Rough figures, taken from calculations and perturbed at random

Within approximate HSE06, Zr on Hf's site next to a vacancy of Hf in m-HfO2 (remark: the host may rearrange around Zr_Hf–v_Hf(+1); a lower state of Zr_Hf–v_Hf(+1) may be missing; v_Hf(+1) can rearrange into a lower defect; the host may rearrange around v_Hf(+1); a lower state of v_Hf(+1) may be missing) is found to have a binding energy (positive if they attract) (Fermi level at the host's own trapped hole's level) of 0.23 eV.
One H atom in an interstitial position as a nearest neighbour of Al occupying one Zr site in m-ZrO2 was studied in approximate HSE06, where its binding energy, neutral complex from neutral partners equals 4.56 eV.